A fitted model's guesses for possibly hypothetical materials (not calculations):

| Crystal | Space group | Method | Result |
|---|---|---|---|
| NaLiIn2H4F4 | No. 166 | ML-r2SCAN meta-GGA | shear modulus 17.2 GPa |
| La3YAl8 | R3m | ML-r2SCAN meta-GGA | estimated band gap 0.00 eV |